Estimates for ideal, clean interfaces

the ZrGe(010)/trigonal SiO2(10-10) interface was studied in ML-predicted r2SCAN+rVV10 (remark: this method failed a lab check: work of separation), where its work of separation equals 2.72 J/m².